# Values estimated by a neural network for real and hypothetical materials

ML-r2SCAN+rVV10 gives a film of rhombohedral Sb2Te2Se(0001) on tetragonal V3B2(100) a minimum interfacial distance of 2.4 Å.
ML-r2SCAN+rVV10 predicts that a film of cubic LaZn(100) on rhombohedral RhF3(10-14) has a minimum interfacial distance of 2.2 Å.
ML-r2SCAN+rVV10 predicts that C2/m Gd3BiO3(20-1) on P4/nmm Ba2OTe(001) has a minimum interfacial distance of 2.8 Å.
ML-r2SCAN+rVV10 predicts that a film of cubic GaSb(100) on rhombohedral NaErS2(10-14), lattice match 2 has a minimum interfacial distance of 2.5 Å.
ML-r2SCAN+rVV10 gives a film of orthorhombic Ir2Si(001) on monoclinic Nb2Se(100) a minimum interfacial distance of 2.5 Å.
ML-r2SCAN+rVV10 predicts that a film of Cu3Au-type VIr3(110) on hexagonal MgTe(10-10) has a minimum interfacial distance of 2.6 Å.
ML-r2SCAN+rVV10 predicts that a film of rhombohedral Al2O3(0001) on zircon-type YVO4(100) has a minimum interfacial distance of 1.8 Å.
ML-r2SCAN+rVV10 predicts that P63/mmc Cd(10-11) on P-6m2 MoP(10-10) has a minimum interfacial distance of 2.6 Å.
ML-r2SCAN+rVV10 predicts that a film of CrSi2-type NbGe2(10-11) on cubic ZrO2(111) has a minimum interfacial distance of 2.0 Å.
ML-r2SCAN+rVV10 predicts that a film of hexagonal YB2(10-11) on cubic InAs(110) has a minimum interfacial distance of 2.1 Å.
ML-r2SCAN+rVV10 gives a film of body-centered cubic Na(100) on hexagonal LiO(11-20) a minimum interfacial distance of 2.1 Å.
ML-r2SCAN+rVV10 gives Im-3m Ta(111) on R-3c LaAlO3(01-12), fit 3 a minimum interfacial distance of 2.0 Å.
ML-r2SCAN+rVV10 predicts that Pm-3m ScF3(100) on P42/mnm MgF2(100), fit 2 has a minimum interfacial distance of 1.9 Å.
ML-r2SCAN+rVV10 gives a film of tetragonal TiAl3(101) on tetragonal WO3(001), lattice match 2 a minimum interfacial distance of 1.8 Å.
ML-r2SCAN+rVV10 gives a film of trigonal Si3N4(10-10) on orthorhombic Y3TaO7(010) a minimum interfacial distance of 1.6 Å.
ML-r2SCAN+rVV10 predicts that a film of hexagonal GaN(10-10) on cubic LaZn(110), lattice match 3 has a minimum interfacial distance of 2.2 Å.